Learned estimates of DFT results for real and hypothetical materials.

Q: What does an ML model of a learned potential give for amorphous La56Al21Si14Ta9 oxide?
A: The density is 5.5 g/cm³.